Machine-learning estimates, not calculations

Compound	Method	Remark	Work of separation per unit area [J/m²]
cubic YPd3(110)/orthorhombic Pd3Te2(010)	estimated r2SCAN+rVV10	-	2.7
MAX-phase Ti2AlN(10-10)/orthorhombic MoP2(021)	estimated r2SCAN+rVV10	-	1.88
cubic BaSnO3(110)/spinel ZnRh2O4(100)	estimated r2SCAN+rVV10	-	1.54
tetragonal FePt(101)/wurtzite-derived Mg2PN3(100)	estimated r2SCAN+rVV10	this method failed a lab check: work of separation	1.29
cubic PdCu3(110)/orthorhombic MoO3(100)	estimated r2SCAN+rVV10	this method failed a lab check: work of separation	1.24
P63/mmc Re(0001) on I41md TaAs(001)	estimated r2SCAN+rVV10	-	5.3
Fm-3m Co2MnSi(111) on P-1 Bi4O7(010)	estimated r2SCAN+rVV10	this method failed a lab check: work of separation	2.59
tetragonal TaMoN(001)/cubic K2SnCl6(100)	estimated r2SCAN+rVV10	this method failed a lab check: work of separation	0.43
hexagonal Mg(10-10)/rhombohedral B6P(01-12)	estimated r2SCAN+rVV10	this method failed a lab check: work of separation	2.54
I4/mmm ZrH2(101) on Pm-3m RuAl(100)	estimated r2SCAN+rVV10	-	4.65
monoclinic MgWO4(110)/tetragonal Cu2ZnGeS4(103)	estimated r2SCAN+rVV10	-	0.54
CrB-type TaB(111)/tetragonal WSi2(101)	estimated r2SCAN+rVV10	-	3.78